## monoclinic PtWSe3 (platinum tungsten selenide) [Pm, No. 6]
ML-r2SCAN+rVV10 results
heat of formation: -0.45 eV/atom

## monoclinic BiCuRuO5 (bismuth copper ruthenium oxide) [C2/c, No. 15]
ML-HSE results
estimated band gap: 1.03 eV

## hexagonal intermetallic InAl2 [P6/mmm, No. 191], (20-21) face
ML-r²SCAN results
surface energy σ: 0.63 J m-2

## amorphous SiO2/HfO2 gate stack with 50% Be–50% Ta oxide dipole layer
ML-r²SCAN results
remark: a learned potential made the glass; this method failed a lab check; the HfO2 is largely crystalline
Vth change: 0.017 V

## monoclinic Sr2Zn2As3 (strontium zinc arsenide) [C2/m, No. 12], Ru substituting for As (RuAs), in the growth environment that most promotes this defect
ML-r2SCAN with HSE06 band edges results
remark: further charges may be stable
midgap formation energy: 2.73 eV

## B in Ti at 550 K
ML-r²SCAN results
Gibbs free energy of grain boundary segregation: -0.40 eV

## rhombohedral Ba1 C1 F3 O3 Tl1 [R-3, No. 148]
ML-HSE results
estimated band gap: 3.89 eV

## hexagonal B1 Mg1 Na1 O3 [P6_3/mmc, No. 194], interstitial B (B_i), in the growth environment that most promotes this defect
ML-r2SCAN with HSE06 band edges results
remark: further charges may be stable
midgap formation energy: 4.10 eV

## amorphous As39Si14Se47
ML-r2SCAN+D3 results
remark: a learned potential made the glass
energy of formation per atom: -0.13 eV/atom

## Cu(111) (Fm-3m)/AlSb(110) (F-43m) contact
ML-r2SCAN+rVV10 with HSE06 band edges results
remark: this method failed a lab check
Schottky barrier Φn: 0.86 eV

## C2/m CuAl(11-2) on Pbam PbZrO3(001)
ML-r2SCAN+rVV10 results
remark: this method failed a lab check
ideal work of separation: 1.61 J m-2

## monoclinic Al1 Li1 O6 Si2 [C2/c, No. 15], vacant Li site (VLi), in the growth environment that most promotes this defect
ML-r2SCAN with HSE06 band edges results
remark: further charges may be stable
midgap formation energy: -0.45 eV

## cubic MnRu3Si4 (manganese ruthenium silicide) [Im-3m, No. 229]
ML-r²SCAN results
K0: 265 GPa

## La4As2P3 [P-1]
ML-r2SCAN+rVV10 results
K0: 68 GPa

## tetragonal CuZn2AlSe4 (copper zinc aluminum selenide) [I-42m, No. 121], interstitial H (H_i)
an ML model of the study of a defect (r2SCAN, against HSE06's band edges) results
remark: further charges may be stable
formation energy of the defect with the Fermi level at mid-gap, under growth conditions that favour it: 2.00 eV

## monoclinic K2ZnBr4 (dipotassium tetrabromozincate) [P2_1, No. 4]
ML-r2SCAN+rVV10 results
effective mass (holes): 2.33 m_0

## TiAs [P63/mmc], As and Ti on each other's sites, charge: 0
ML-r²SCAN results
site-exchange energy for two neighboring atoms: 6.85 eV

## orthorhombic Al3 As1 Sb2 [Cmc2_1, No. 36], (510) face
ML-r2SCAN+rVV10 results
ionisation energy: 5.21 eV

## monoclinic BiSc3S6 (bismuth scandium sulfide) [P2_1/m, No. 11], (102) face
ML-r2SCAN+rVV10 results
surface energy σ: 0.66 J m-2

## orthorhombic Ge4 N8 Re1 Zr1 [Pmn2_1, No. 31]
ML-r²SCAN results
K0: 129 GPa

## AgMgGaTe3 [Cm]
ML-r²SCAN results
r2SCAN-BTE orientationally averaged lattice thermal conductivity at 300 K in the isotopically pure limit: 2.31 W/m·K

## tetragonal Cu1 F1 Nb2 O6 Sr1 [I-4m2, No. 119]
ML-r²SCAN results
effective mass (holes): 7.3 m_0

## CoPt6Al [P4/mmm]
ML-r²SCAN results
plasma frequency: 4.76 eV

## monoclinic Ba1 S4 Sb2 [P2_1/c, No. 14], (100) face, from the bulk band edges
ML-r2SCAN+rVV10 results
ionisation energy: 5.24 eV

## hexagonal Cs1 F13 Mg2 Si2 [P6_3mc, No. 186]
ML-r²SCAN results
shear modulus G: 25.9 GPa

## hexagonal Al5 Au3 In3 Pt2 Sn2 [P6_3mc, No. 186]
ML-r2SCAN+rVV10 results
shear modulus G: 40.0 GPa

## melt-quenched amorphous 32.1Al2O3-47.1ZrO2-10.7Y2O3-10HfO2 (mol%)
ML-r2SCAN+rVV10 results
remark: a learned potential made the glass
ΔE_form: -3.52 eV/atom

## Pb(111) on HfSiO4(101) (zircon structure)
ML-r2SCAN+rVV10 results
remark: this method failed a lab check
ideal work of separation: 0.67 J m-2

## Bi(0001) on ZnF2(110) (rutile structure)
ML-r2SCAN+rVV10 with HSE06 band edges results
Schottky barrier Φn: 0.74 eV

## WS2 monolayer channel with a Ta0.9Al0.1O2.4 dielectric
ML-r2SCAN with hybrid band edges results
remark: a learned potential made the glass; this method failed a lab check
CBO (Ta0.9Al0.1O2.4 minus WS2): 0.70 eV

## LaYO3/SrTiO3, (001) orientation, at the in-plane lattice constant of Ba0.5Pb0.5Zr0.5Sn0.5O3
an ML model of a dielectric-dependent hybrid with spin–orbit coupling results
remark: this method failed a lab check
conduction band lineup (SrTiO3 measured from LaYO3): -3.20 eV

## SrHg(111) (Pm-3m)/ZnF2(101) (P4_2/mnm) contact, lattice match 2
ML-r2SCAN+rVV10 with HSE06 band edges results
remark: this method failed a lab check
Schottky barrier Φn: 0.69 eV